These calculated values have been blurred a little, so none is exact.

The entry for Si on Al's site next to a vacancy of La in rhombohedral LaAlO3 (R-3c) (remark: the host may rearrange around Si_Al–v_La(0)) records the approximate DFT-HSE06 pair binding energy (positive means attraction) for neutral defects as 4.9 eV.
This section concerns a Sn–Pt defect pair (Sn_Si–Pt_Si) in silicon (Si), whose charge-state transition level (0/−1) referenced to the VBM in approximate DFT-r2SCAN is about 0.91 eV.
As for a vacancy–Ga defect pair (V_O–Ga_Sn) in α-tin monoxide (P4/nmm), the pair binding energy (positive means attraction) for Ga_Sn (q = -1) + V_O (q = +2) ⇌ (Ga_Sn–V_O) (q = +1) with approximate DFT-r2SCAN comes out at 0.43 eV.
Note that the approximate DFT-r2SCAN segregation energy from bulk Si0.75Ge0.25 for the Si/Si0.75Ge0.25(001) heterostructure with Te replacing an interfacial Ge or Si atom (at a coverage of 0.83 × 10¹⁴ atoms cm⁻²) (remark: the alloy is an ordered stand-in) is 0.00 eV.
According to approximate r²SCAN+rVV10 with HSE06 band edges, the band offset VBM(LiNbO2) − VBM(ZnPdF6) for the hexagonal LiNbO2(0001)/rhombohedral ZnPdF6(0001) heterojunction equals about 2.92 eV.
For a Zn–In defect pair (Zn_Ga–In_Ga) in beta-gallium oxide, the pair binding energy (positive means attraction) for neutral defects at the approximate DFT-HSE06 level of theory is 0.31 eV.
The value we adopt for the approximate DFT-r2SCAN charge-state transition level (+1/−1) referenced to the VBM of P on Te's site next to a vacancy of Cd in zinc-blende CdTe (F-43m) (remark: the host may rearrange around P_Te–v_Cd(+1); the host may rearrange around P_Te–v_Cd(-1); P_Te–v_Cd can rearrange into a lower defect) is about 0.07 eV.
The approximate DFT-HSE06 number for the E_mig within the (0 0 1) plane of Pt hopping between interstitial positions in wurtzite beryllium oxide (P63mc, charge state 0) is 1.03 eV.
